Estimates from a network trained on simulations for known or invented materials:

## amorphous Y0.6Al0.4O1.5 on GaN
ML-r2SCAN with hybrid band edges results
remark: a learned potential made the glass; this method failed a lab check
ΔE_c (Y0.6Al0.4O1.5 relative to GaN): 1.79 eV

## CsHg2VI8 (P-1, no. 2)
ML-HSE06 results
predicted VBM–CBM gap: 1.92 eV

## Al (Fm-3m, no. 225), Ti in dilute solid solution
ML-r2SCAN results
solution energy relative to the elemental solute: -1.15 eV

## GdPdCd (P-62m, no. 189)
ML-r2SCAN results
bulk resistivity at room temperature: 44.6 micro-ohm cm